Crystal; Method; Remark; Result
junction between AlAs₀.₇₅Sb₀.₂₅ and MgSe₀.₈₁₂₅Te₀.₁₈₇₅ on ZnTe(001); ML-HSE06 + SOC; this method failed a lab check; CBM of MgSe₀.₈₁₂₅Te₀.₁₈₇₅ relative to AlAs₀.₇₅Sb₀.₂₅ 0.24 eV
In0.3125Ga0.6875As0.4375P0.5625/Al0.9375Ga0.0625P0.625Sb0.375 on InAs(001); ML-HSE06 + SOC; this method failed a lab check; CBM of Al₀.₉₃₇₅Ga₀.₀₆₂₅P₀.₆₂₅Sb₀.₃₇₅ relative to In₀.₃₁₂₅Ga₀.₆₈₇₅As₀.₄₃₇₅P₀.₅₆₂₅ 0.34 eV
In0.4375Ga0.5625P/AlP0.75Sb0.25 on GaAs(001); ML-HSE06 + SOC; this method failed a lab check; CBM of AlP₀.₇₅Sb₀.₂₅ relative to In₀.₄₃₇₅Ga₀.₅₆₂₅P -0.29 eV
junction between Hg₀.₃₁₂₅Cd₀.₆₈₇₅Se and aluminum antimonide on InP(001); ML-HSE06 + SOC; this method failed a lab check; CBM of AlSb relative to Hg₀.₃₁₂₅Cd₀.₆₈₇₅Se 1.30 eV
junction between Hg₀.₅Zn₀.₃₇₅Mg₀.₁₂₅S and In₀.₁₂₅Al₀.₆₂₅Ga₀.₂₅As on Ge(110); ML-HSE06 + SOC; this method failed a lab check; CBM of In₀.₁₂₅Al₀.₆₂₅Ga₀.₂₅As relative to Hg₀.₅Zn₀.₃₇₅Mg₀.₁₂₅S 1.04 eV
junction between GaP₀.₂₅Sb₀.₇₅ and In₀.₁₂₅Al₀.₈₇₅Sb on In₀.₅₆₂₅Ga₀.₄₃₇₅As(001); ML-HSE06 + SOC; this method failed a lab check; CBM of In₀.₁₂₅Al₀.₈₇₅Sb relative to GaP₀.₂₅Sb₀.₇₅ 0.09 eV
junction between indium phosphide and Al₀.₁₈₇₅Ga₀.₈₁₂₅P on InP(001); ML-HSE06 + SOC; this method failed a lab check; CBM of Al₀.₁₈₇₅Ga₀.₈₁₂₅P relative to InP 0.05 eV
junction between In₀.₇₅Ga₀.₂₅As₀.₅₆₂₅P₀.₄₃₇₅ and Cd₀.₅₆₂₅Mg₀.₄₃₇₅S on GaAs(001); ML-HSE06 + SOC; this method failed a lab check; CBM of Cd₀.₅₆₂₅Mg₀.₄₃₇₅S relative to In₀.₇₅Ga₀.₂₅As₀.₅₆₂₅P₀.₄₃₇₅ 0.25 eV
junction between CdS₀.₅₆₂₅Se₀.₄₃₇₅ and In₀.₆₈₇₅Al₀.₃₁₂₅P on InP(001); ML-HSE06 + SOC; this method failed a lab check; CBM of In₀.₆₈₇₅Al₀.₃₁₂₅P relative to CdS₀.₅₆₂₅Se₀.₄₃₇₅ 0.74 eV
junction between In₀.₉₃₇₅Ga₀.₀₆₂₅P₀.₄₃₇₅Sb₀.₅₆₂₅ and In₀.₀₆₂₅Al₀.₄₃₇₅Ga₀.₅As₀.₂₅Sb₀.₇₅ on InSb(001); ML-HSE06 + SOC; this method failed a lab check; CBM of In₀.₀₆₂₅Al₀.₄₃₇₅Ga₀.₅As₀.₂₅Sb₀.₇₅ relative to In₀.₉₃₇₅Ga₀.₀₆₂₅P₀.₄₃₇₅Sb₀.₅₆₂₅ 0.37 eV
junction between In₀.₀₆₂₅Al₀.₉₃₇₅Sb and In₀.₅₆₂₅Al₀.₁₂₅Ga₀.₃₁₂₅As₀.₂₅Sb₀.₇₅ on InAs₀.₇₅P₀.₂₅(001); ML-HSE06 + SOC; this method failed a lab check; CBM of In₀.₅₆₂₅Al₀.₁₂₅Ga₀.₃₁₂₅As₀.₂₅Sb₀.₇₅ relative to In₀.₀₆₂₅Al₀.₉₃₇₅Sb -0.60 eV
In0.25Al0.125Ga0.625As/MgS0.1875Se0.8125 on InP(001); ML-HSE06 + SOC; this method failed a lab check; CBM of MgS₀.₁₈₇₅Se₀.₈₁₂₅ relative to In₀.₂₅Al₀.₁₂₅Ga₀.₆₂₅As 0.79 eV
junction between Hg₀.₆₂₅Zn₀.₃₇₅S₀.₁₈₇₅Se₀.₈₁₂₅ and AlAs₀.₅Sb₀.₅ on InP(001); ML-HSE06 + SOC; this method failed a lab check; CBM of AlAs₀.₅Sb₀.₅ relative to Hg₀.₆₂₅Zn₀.₃₇₅S₀.₁₈₇₅Se₀.₈₁₂₅ 1.36 eV
junction between Al₀.₁₂₅Ga₀.₈₇₅As₀.₀₆₂₅P₀.₉₃₇₅ and Al₀.₂₅Ga₀.₇₅As₀.₅₆₂₅P₀.₄₃₇₅ on InP(001); ML-HSE06 + SOC; this method failed a lab check; CBM of Al₀.₂₅Ga₀.₇₅As₀.₅₆₂₅P₀.₄₃₇₅ relative to Al₀.₁₂₅Ga₀.₈₇₅As₀.₀₆₂₅P₀.₉₃₇₅ 0.20 eV
junction between Zn₀.₃₁₂₅Mg₀.₆₈₇₅S₀.₀₆₂₅Se₀.₉₃₇₅ and In₀.₂₅Al₀.₁₈₇₅Ga₀.₅₆₂₅As₀.₅Sb₀.₅ on InAs(001); ML-HSE06 + SOC; this method failed a lab check; CBM of In₀.₂₅Al₀.₁₈₇₅Ga₀.₅₆₂₅As₀.₅Sb₀.₅ relative to Zn₀.₃₁₂₅Mg₀.₆₈₇₅S₀.₀₆₂₅Se₀.₉₃₇₅ -0.38 eV
junction between Al₀.₈₇₅Ga₀.₁₂₅N and Mg₀.₂₅Zn₀.₇₅O on GaN(0001); ML-HSE06 + SOC; this method failed a lab check; CBM of Mg₀.₂₅Zn₀.₇₅O relative to Al₀.₈₇₅Ga₀.₁₂₅N -1.18 eV
junction between In₀.₁₈₇₅Al₀.₁₂₅Ga₀.₆₈₇₅As and Al₀.₅₆₂₅Ga₀.₄₃₇₅Sb on Al₀.₈₇₅Ga₀.₁₂₅As(001); ML-HSE06 + SOC; this method failed a lab check; CBM of Al₀.₅₆₂₅Ga₀.₄₃₇₅Sb relative to In₀.₁₈₇₅Al₀.₁₂₅Ga₀.₆₈₇₅As 0.15 eV
junction between In₀.₄₃₇₅Ga₀.₅₆₂₅As and AlAs₀.₉₃₇₅P₀.₀₆₂₅ on GaAs(110); ML-HSE06 + SOC; this method failed a lab check; CBM of AlAs₀.₉₃₇₅P₀.₀₆₂₅ relative to In₀.₄₃₇₅Ga₀.₅₆₂₅As 0.36 eV
junction between Zn₀.₆₈₇₅Cd₀.₃₁₂₅Se and GaAs₀.₄₃₇₅Sb₀.₅₆₂₅ on GaAs(110); ML-HSE06 + SOC; this method failed a lab check; CBM of GaAs₀.₄₃₇₅Sb₀.₅₆₂₅ relative to Zn₀.₆₈₇₅Cd₀.₃₁₂₅Se 0.20 eV
junction between In₀.₁₈₇₅Al₀.₆₂₅Ga₀.₁₈₇₅Sb and Zn₀.₆₂₅Cd₀.₃₇₅Se₀.₃₇₅Te₀.₆₂₅ on GaSb(001); ML-HSE06 + SOC; this method failed a lab check; CBM of Zn₀.₆₂₅Cd₀.₃₇₅Se₀.₃₇₅Te₀.₆₂₅ relative to In₀.₁₈₇₅Al₀.₆₂₅Ga₀.₁₈₇₅Sb -0.55 eV
junction between Si₀.₁₂₅Ge₀.₈₁₂₅Sn₀.₀₆₂₅ and zinc selenide on Ge(110); ML-HSE06 + SOC; this method failed a lab check; CBM of ZnSe relative to Si₀.₁₂₅Ge₀.₈₁₂₅Sn₀.₀₆₂₅ 0.08 eV
junction between AlAs₀.₅₆₂₅P₀.₄₃₇₅ and In₀.₂₅Al₀.₇₅As₀.₈₇₅P₀.₁₂₅ on GaSb(001); ML-HSE06 + SOC; this method failed a lab check; CBM of In₀.₂₅Al₀.₇₅As₀.₈₇₅P₀.₁₂₅ relative to AlAs₀.₅₆₂₅P₀.₄₃₇₅ 0.29 eV
junction between In₀.₃₇₅Ga₀.₆₂₅As₀.₃₁₂₅P₀.₆₈₇₅ and GaAs₀.₈₁₂₅P₀.₁₈₇₅ on GaP(110); ML-HSE06 + SOC; this method failed a lab check; CBM of GaAs₀.₈₁₂₅P₀.₁₈₇₅ relative to In₀.₃₇₅Ga₀.₆₂₅As₀.₃₁₂₅P₀.₆₈₇₅ 0.20 eV
junction between gallium arsenide and ZnSe₀.₉₃₇₅Te₀.₀₆₂₅ on GaAs(001); ML-HSE06 + SOC; this method failed a lab check; CBM of ZnSe₀.₉₃₇₅Te₀.₀₆₂₅ relative to GaAs 0.11 eV
junction between In₀.₁₂₅Al₀.₈₇₅P₀.₆₈₇₅Sb₀.₃₁₂₅ and germanium on GaAs(001); ML-HSE06 + SOC; this method failed a lab check; CBM of Ge relative to In₀.₁₂₅Al₀.₈₇₅P₀.₆₈₇₅Sb₀.₃₁₂₅ 0.10 eV
junction between Al₀.₀₆₂₅Ga₀.₉₃₇₅Sb and Hg₀.₀₆₂₅Cd₀.₅₆₂₅Mg₀.₃₇₅Se on AlP₀.₁₂₅Sb₀.₈₇₅(110); ML-HSE06 + SOC; this method failed a lab check; CBM of Hg₀.₀₆₂₅Cd₀.₅₆₂₅Mg₀.₃₇₅Se relative to Al₀.₀₆₂₅Ga₀.₉₃₇₅Sb -0.53 eV
GaAs0.625Sb0.375/MgSe on CdSe0.75Te0.25(110); ML-HSE06 + SOC; this method failed a lab check; CBM of MgSe relative to GaAs₀.₆₂₅Sb₀.₃₇₅ 0.93 eV
junction between In₀.₀₆₂₅Al₀.₇₅Ga₀.₁₈₇₅N and gallium nitride on Al₀.₃₁₂₅Ga₀.₆₈₇₅N(101̄0); ML-HSE06 + SOC; this method failed a lab check; CBM of GaN relative to In₀.₀₆₂₅Al₀.₇₅Ga₀.₁₈₇₅N -0.57 eV
junction between AlAs₀.₃₇₅P₀.₆₂₅ and Al₀.₃₇₅Ga₀.₆₂₅As on GaAs(001); ML-HSE06 + SOC; this method failed a lab check; CBM of Al₀.₃₇₅Ga₀.₆₂₅As relative to AlAs₀.₃₇₅P₀.₆₂₅ 0.51 eV
junction between Hg₀.₁₈₇₅Cd₀.₈₁₂₅S and zinc telluride on In₀.₅₆₂₅Al₀.₄₃₇₅P(001); ML-HSE06 + SOC; this method failed a lab check; CBM of ZnTe relative to Hg₀.₁₈₇₅Cd₀.₈₁₂₅S 1.45 eV
junction between Hg₀.₀₆₂₅Zn₀.₉₃₇₅S₀.₈₇₅Se₀.₁₂₅ and zinc selenide on GaP(001); ML-HSE06 + SOC; this method failed a lab check; CBM of ZnSe relative to Hg₀.₀₆₂₅Zn₀.₉₃₇₅S₀.₈₇₅Se₀.₁₂₅ 0.08 eV
junction between Al₀.₉₃₇₅Ga₀.₀₆₂₅As₀.₃₇₅Sb₀.₆₂₅ and Cd₀.₁₈₇₅Mg₀.₈₁₂₅Se on In₀.₅Ga₀.₅Sb(110); ML-HSE06 + SOC; this method failed a lab check; CBM of Cd₀.₁₈₇₅Mg₀.₈₁₂₅Se relative to Al₀.₉₃₇₅Ga₀.₀₆₂₅As₀.₃₇₅Sb₀.₆₂₅ -0.36 eV